Properties predicted by machine learning for real and hypothetical materials (not calculations):

ML-DFT (r2SCAN) predicts that orthorhombic Bi2 Pd1 [Immm, orthorhombic] has an interband ε2 (0.75 eV) of 52.
ML-DFT (r2SCAN) gives hexagonal C2 Hf3 Zn1 [P6₃/mmc, hexagonal] an interband ε2 (0.75 eV) of 35.8.
ML-DFT (r2SCAN) gives SnScC2 [R-3m] an interband ε2 (5 eV) of 8.43.
ML-DFT (r2SCAN) predicts that cubic Au1 Ni2 Ta1 [Fm3̄m, cubic] has an absorption of a small sphere in water (700 to 1350 nm) of 6.12 μm²/μm³.
ML-hybrid DFT (HSE06) gives RbLu5Te4S4 [P42/mnm] a predicted least direct gap of 1.69 eV.
ML-DFT (r2SCAN) predicts that Sc6Bi3As2Te [C2/m] has a resistivity times mean free path along worst axis of 40.4 ×10⁻¹⁶ Ω m².
ML-DFT (r2SCAN) predicts that hexagonal Ga4 Sc1 Zr1 [P6/mmm, hexagonal] has an interband ε2 (1 eV) of 27.6.
ML-DFT (r2SCAN) predicts that Sr2AuP [Cmcm] has a reflectance (dip in reflectance) of 33.3 %.
ML-DFT (r2SCAN) gives ZnLi2Se2 [I4/mmm] a r2SCAN gap without the coupling of 2.30 eV.
ML-r²SCAN+rVV10 with HSE06 band edges predicts that a film of 4H SiC(112̄0) on cubic ZnTe(100) has a conduction offset (film less substrate) of 0.33 eV.
ML-DFT (r2SCAN) gives cubic Hf1 Ta1 V2 Zn8 [F4̄3m, cubic] a Poisson ratio of 0.237.
ML-DD-RSH-CAM predicts that O on N's site in SrCN2 [P63/mmc] (remark: further charges may be stable) has a transition level below conduction band (+1/0) of 1.77 eV.
ML-DFT (r2SCAN) gives tetragonal Ga5 Ni2 Se1 [I4/mmm, tetragonal] an elastic constant (C44) of 36.0 GPa.
ML-DFT (r2SCAN) gives trigonal Au3 Ir6 Os2 Pt9 Si8 [P3m1, trigonal] a resistivity times mean free path along best axis of 12.7 ×10⁻¹⁶ Ω m².
ML-r²SCAN shifted to the HSE06 gap predicts that trigonal Ag1 F6 Na1 Zr1 [P3̄1c, trigonal] has a refractive index at long wavelengths of 1.485.
ML-r²SCAN with HSE06's shift gives amorphous Zr55N37Sc8 oxynitride with 49% N (remark: a learned potential made the glass; this method failed a lab check) a refractive index at 633 nm of 2.530.
ML-DFT (r2SCAN) gives tetragonal Hf1 Mn1 N1 Sc2 [P4mm, tetragonal] a mean sound speed of 3.69 km/s.
ML-r²SCAN with HSE06 band edges gives a native Zn interstitial (Znᵢ) in triclinic As4 S9 Zn6 [P1, triclinic] (defect formation energy minimized over growth conditions) (remark: further charges may be stable) a formation energy with Fermi level at valence band top (charge +1) of 1.57 eV.
ML-DFT (r2SCAN) predicts that tetragonal Ti1 Y2 Zr3 [I4̄m2, tetragonal] has a bulk over shear modulus of 2.19.
ML-DFT (r2SCAN) predicts that Ti4FeCo [F-43m] has a resistivity times mean free path of 29.9 ×10⁻¹⁶ Ω m².
ML-r²SCAN+U and HSE06 predicts that orthorhombic Fe3 La1 O6 [Pnma, orthorhombic] has a refractive index of 2.34.
ML-DFT (r2SCAN) predicts that CaMg2Ga2P4 [P-1] has an elastic constant (C44) of 31.3 GPa.
ML-r²SCAN+rVV10 gives tetragonal As1 Au5 Bi2 Te4 [I4̄2m, tetragonal] a sunlight absorbed by an opaque piece of 45.1 %.
ML-r²SCAN with spin–orbit coupling gives trigonal As6 Ba2 Li8 Ra1 Th1 [P3̄m1, trigonal] a conduction spin splitting coefficient α of 0.0000 eV Å.